Sr5SeO4 in Pba2, (010) surface, from the bulk band edges by ML-HSE06 → ionization potential 4.01 eV
BaTiF6 in R-3 by ML-r2SCAN → electron effective mass 24.1 m_e
film of Ir (001) on bixbyite-type Sc2O3 (110) by ML-r2SCAN+rVV10 with HSE06 band edges → electron barrier 2.71 eV
AgK3O8S2 in R-3c, rhombohedral by ML-r2SCAN (remark: without LO-TO splitting) → highest zone-center phonon 1158 cm-1